Within ML-r²SCAN, ScAs on AlGaN2(000-1) is found to have an interface energy per unit area of 1.16 J m⁻².

the AlGaSb$_{2}$(110)–Nb$_{3}$Os interface was studied in ML-r²SCAN, where its interface energy per unit area equals 0.79 J m⁻².